Crystal, Functional, Remark, Result
"ZrCr2 on Si(111), with segregated Sn", ML-r2SCAN with HSE06 band edges, this method failed a lab check, electron barrier height 0.33 eV
"interface of Sr0.5Ca0.5Hf0.25Sn0.75O3 with KNb0.5Ta0.5O3, pseudomorphic on SrTiO3(001)", an ML model of a dielectric-dependent hybrid + SOC, this method failed a lab check, VBM of the first layer relative to the second layer -0.47 eV